Machine-learning estimates, not calculations

According to ML-r²SCAN, V_{Zn}-mediated Nb_{Zn} diffusion in zinc-blende ZnSe (singly negative) has a migration barrier of 1.68 eV.

According to estimated r²SCAN, tungsten interstitial migration in rutile SnO2 (net charge +4) has a migration barrier of 1.52 eV.

At the surrogate HSE06 level, a selenium–nitrogen defect pair (Se_{O}–N_{i}) in HfO2 (Pca21, no. 29) (remark: shallow levels aren't counted) shows a transition level ε(2-/3-) measured from the VBM of 5.81 eV.

At the ML-predicted r²SCAN level, manganese interstitial migration in rutile TiO2 (doubly positive) shows a migration barrier of 0.84 eV.

At the ML-r²SCAN level, V_{Si}-mediated Cr_{Si} diffusion in 4H-SiC (doubly positive) shows a migration barrier of 5.42 eV.

According to estimated HSE06, Br on Si's site next to interstitial K in diamond cubic Si (Fd-3m) (remark: shallow levels aren't counted) has a transition level ε(+/0) measured from the VBM of 0.89 eV.

At the ML-HSE06 level, an iron–nickel defect pair (Fe_{i}–Ni_{i}) in ceria (CeO2) (Fm-3m, no. 225) shows an Eb (Fe_{i}⁺ + Ni_{i}⁺ → (Fe_{i}-Ni_{i})²⁺, positive if bound) of 0.36 eV.

At the ML-estimated HSE06 level, interstitial K next to interstitial K in α-quartz SiO2 (P3221) shows an Eb (Fermi energy at the conduction band edge, positive if bound) of -0.3 eV.

At the estimated HSE06 level, Cl on P's site next to N on P's site in zinc-blende GaP (F-43m) shows an Eb (Cl_{P}⁰ + N_{P}⁰ → (Cl_{P}-N_{P})⁰, positive if bound) of 0.36 eV.

At the ML-predicted HSE06 level, B migration by the interstitial mechanism in C (Fd-3m) (diamond-cubic, charge +3) shows a migration barrier of 1.25 eV.

According to ML-estimated HSE06, Ca migration by the interstitial mechanism in LiTaO3 (R3c) (rhombohedral, charge +2) has a migration barrier of 2.08 eV.

At the ML-HSE06 level, a gallium–nitrogen defect pair (Ga_{O}–N_{O}) in α-Al2O3 (R-3c, no. 167) shows an Eb (Ga_{O}⁰ + N_{O}⁻ → (Ga_{O}-N_{O})⁻, positive if bound) of 0.84 eV.

At the ML-HSE06 level, a carbon–silicon defect pair (C_{Ga}–Si_{As}) in ZB GaAs shows an Eb (neutral defects, positive if bound) of 2.22 eV.

At the estimated HSE06 level, a strontium–strontium defect pair (Sr_{Mo}–Sr_{Mo}) in molybdenite (MoS2) (P63/mmc, no. 194) shows an Eb (Sr_{Mo}⁰ + Sr_{Mo}⁰ → (Sr_{Mo}-Sr_{Mo})⁰, positive if bound) of 1.89 eV.

At the surrogate HSE06 level, B on Al's site next to Mo on Al's site in wurtzite AlN (P63mc) shows an Eb (B_{Al}⁰ + Mo_{Al}⁰ → (B_{Al}-Mo_{Al})⁰, positive if bound) of 0.34 eV.

According to surrogate HSE06, C on O's site next to interstitial N in hexagonal La2O3 (P-3m1) (remark: shallow levels aren't counted) has a transition level ε(7+/5+) measured from the VBM of 1.28 eV.

At the surrogate HSE06 level, a copper–fluorine defect pair (Cu_{i}–F_{i}) in monoclinic ZrO2 shows an Eb (Cu_{i}⁻ + F_{i}⁻ → (Cu_{i}-F_{i})²⁻, positive if bound) of 0.23 eV.

According to ML-HSE06, a molybdenum–potassium defect pair (Mo_{Ga}–K_{i}) in zinc-blende GaSb has an Eb (neutral defects, positive if bound) of 0.57 eV.

At the ML-predicted HSE06 level, a tellurium–zinc defect pair (Te_{N}–Zn_{Ga}) in hexagonal GaN shows an Eb (Te_{N}⁺ + Zn_{Ga}⁰ → (Te_{N}-Zn_{Ga})⁺, positive if bound) of 1.5 eV.

At the estimated HSE06 level, a silver–indium defect pair (Ag_{In}–In_{i}) in zinc-blende InP shows an Eb (neutral defects, positive if bound) of 3.21 eV.

According to surrogate HSE06, Be on Ga's site next to K on Ga's site in β-Ga2O3 (C2/m) (remark: shallow levels aren't counted) has a transition level ε(+/0) measured from the VBM of 0.89 eV.

At the ML-HSE06 level, a tin–lithium defect pair (Sn_{La}–Li_{i}) in rhombohedral perovskite AlLaO3 shows an Eb (Sn_{La}⁻ + Li_{i}⁺ → (Sn_{La}-Li_{i})⁰, positive if bound) of 0.5 eV.

According to ML-HSE06, a tungsten–copper defect pair (W_{Zn}–Cu_{i}) in sphalerite ZnTe has an Eb (W_{Zn}⁰ + Cu_{i}⁺ → (W_{Zn}-Cu_{i})⁺, positive if bound) of 0.32 eV.

According to ML-HSE06, a carbon–magnesium defect pair (C_{O}–Mg_{Y}) in cubic Y2O3 has an Eb (neutral defects, positive if bound) of 3.37 eV.